crystal & space group & functional & effective mass of holes in the c direction [m₀] \\
\hline
FrK$_2$Na$_6$La$_3$Cl$_{18}$ & P$\bar{4}$m2 & ML-r2SCAN+rVV10 & 6.0 \\
Li$_2$ZnH$_4$ & Pbam & ML-r2SCAN & 0.87 \\
Ta$_3$Cl$_7$ & P2$_1$/c & ML-r2SCAN+rVV10 & 4.5 \\
Rb$_2$PdWS$_4$ & Fddd & ML-r2SCAN+rVV10 & 5.2 \\
NaCdScF$_6$ & P$\bar{3}$1c & ML-r2SCAN & 8.9 \\
CsLuHgSe₃ (cesium lutetium mercury selenide) & Cmcm & ML-r2SCAN+rVV10 & 1.27 \\
Na$_4$CaB$_{10}$O$_{16}$(OH)$_4$ & Pnc2 & ML-r2SCAN & 9.9 \\
C$_6$H$_5$Li$_2$BrO$_5$S & P2$_1$/c & ML-r2SCAN+rVV10 & 4.5 \\
Na$_4$BaBi$_2$ & R$\bar{3}$m & ML-r2SCAN+rVV10 & 0.82 \\
Cs4Y3NpS8 & R-3m & ML-r2SCAN+rVV10 & 15.2 \\
Tl$_2$NaRhBr$_6$ & P$\bar{3}$m1 & ML-r2SCAN+rVV10 & 2.70 \\
Yb(OH)$_2$Cl & Pnma & ML-r2SCAN & 3.1 \\
GaSbS$_4$ & I$\bar{4}$ & ML-r2SCAN & 1.21 \\
AgGdBeSe3 & Cmcm & ML-r2SCAN+rVV10 & 1.13 \\
Li$_3$ZrBiSe$_5$ & P$\bar{6}$m2 & ML-r2SCAN & 0.64 \\
Ba$_4$In$_2$Sb$_3$S$_{12}$ & C2/c & ML-r2SCAN+rVV10 & 4.0 \\
Ca3ReN6 & R-3 & ML-r2SCAN & 4.4 \\
Ca₃AuN₃ (calcium gold nitride) & P6₃/m & ML-r2SCAN & 1.78 \\
CoO$_2$ & Imm2 & ML-r2SCAN+U & 7.5 \\
MgMn$_3$NiSn$_2$O$_{12}$ & Cmmm & ML-r2SCAN+U & 2.65 \\
Cs$_4$TiV$_2$I$_8$Br$_4$ & Cc & ML-r2SCAN+U+rVV10 & 5.2 \\
Ba$_2$Sr$_2$UTeO$_{10}$ & P$\bar{1}$ & ML-r2SCAN & 5.8 \\
Sc2Al4O9 & P-3c1 & ML-r2SCAN & 2.83 \\
Zn$_2$NiIrO$_6$ & P2$_1$/c & ML-r2SCAN+U & 4.0 \\
NiVBO$_4$ & Cmcm & ML-r2SCAN+U & 5.1 \\
C$_7$H$_{12}$ClNO$_6$ & P$\bar{1}$ & ML-r2SCAN+rVV10 & 5.4 \\
CeBe2H7 & P41212 & ML-r2SCAN & 19.9 \\
Ag3Sc3TiS8 & R-3m & ML-r2SCAN & 0.78 \\
KNaSn2O3 & R-3m & ML-r2SCAN & 0.51 \\
Sr3SnBr8 & C222 & ML-r2SCAN+rVV10 & 2.05 \\
Na$_2$CuP & Cmcm & ML-r2SCAN+rVV10 & 0.79 \\
KAg$_2$F$_3$ & Pmmn & ML-r2SCAN & 2.98 \\